Surrogate-model predictions

- I4/mmm Gd2BiO2(101) on P63/mmc Cd(10-11): ML-r²SCAN+rVV10 W_sep 0.78 J/m^2
- hexagonal CdSe(101̄0) with a TiTc(110) overlayer: ML-r²SCAN+rVV10 (remark: this method failed a lab check: work of separation) W_sep 1.77 J/m^2
- Cmcm Y3Ge4(001) on Fm-3m PrH2(110): ML-r²SCAN+rVV10 W_sep 1.66 J/m^2
- YbIn(110) with a NdSe(100) overlayer: ML-r²SCAN+rVV10 W_sep 1.18 J/m^2
- VH₂(110) with a Cu₂GeTe₃(010) overlayer: ML-r²SCAN+rVV10 W_sep 1.1 J/m^2
- Y(0001)/Si-terminated caesium chloride-structured RuSi(111) stack: ML-r²SCAN+rVV10 (remark: this method has passed no lab check, and failed one on pairs that react) W_sep 3.55 J/m^2
- SrGa₄O₇(001) with a LaSn₃(110) overlayer: ML-r²SCAN+rVV10 (remark: this method failed a lab check: work of separation) W_sep 1.76 J/m^2
- Bi₂O₂Se(112) with a Co₂FeAl(100) overlayer: ML-r²SCAN+rVV10 (remark: this method failed a lab check: work of separation) W_sep 1.85 J/m^2
- Au(111)/TiSi-terminated Mn5Si3-structured Ti₅Si₃(0001) stack: ML-r²SCAN+rVV10 (remark: this method has passed no lab check, and failed one on pairs that react) W_sep 2.58 J/m^2
- LiPd(101̄0) with a TaGe₂(0001) overlayer: ML-r²SCAN+rVV10 W_sep 3.12 J/m^2
- In(001) with a Ti₂O(011̄1) overlayer: ML-r²SCAN+rVV10 W_sep 2.02 J/m^2
- HfSe₂(0001) with a HoMg(100) overlayer: ML-r²SCAN+rVV10 (remark: this method failed a lab check: work of separation) W_sep 1.8 J/m^2
- I41/amd YSi2(001) on P42/mnm MoO2(001): ML-r²SCAN+rVV10 W_sep 1.49 J/m^2
- Fm-3m Ni(100) on Pnma Pt2Ge3(201): ML-r²SCAN+rVV10 W_sep 3.73 J/m^2
- Ir(111) on Mo2N(100) (anti-anatase structure): ML-r²SCAN+rVV10 (remark: this method has passed no lab check, and failed one on pairs that react) W_sep 4.23 J/m^2
- SiC₂N₄(100) with a ZrTe₂(0001) overlayer: ML-r²SCAN+rVV10 (remark: this method failed a lab check: work of separation) W_sep 0.2 J/m^2
- BaZnO₂(101̄2) with a cubic CdSe(100) overlayer: ML-r²SCAN+rVV10 W_sep 1.62 J/m^2
- ZrB₂(101̄1) with a MoSi₂(001) overlayer: ML-r²SCAN+rVV10 W_sep 3.36 J/m^2
- Ti(0001) on TiO2-ended BaTiO3(001) (cubic perovskite structure): ML-r²SCAN+rVV10 (remark: this method failed a lab check: a work of adhesion's change between two substrates) W_sep 3.52 J/m^2
- Ba₂NF(101̄4) with an YMg(100) overlayer: ML-r²SCAN+rVV10 (remark: this method failed a lab check: work of separation) W_sep 0.99 J/m^2
- Cmcm CaTi2O4(001) on R-3c AlF3(01-12): ML-r²SCAN+rVV10 (remark: this method failed a lab check: work of separation) W_sep 1.23 J/m^2
- CaTiO₃(001) with a TaO₂(101) overlayer: ML-r²SCAN+rVV10 (remark: this method failed a lab check: work of separation) W_sep 1.55 J/m^2
- AgLaOS(001) with an Ag(110) overlayer: ML-r²SCAN+rVV10 (remark: this method failed a lab check: work of separation) W_sep 1.67 J/m^2
- B₁₃C₂(011̄5) with a LaS(100) overlayer: ML-r²SCAN+rVV10 W_sep 2.89 J/m^2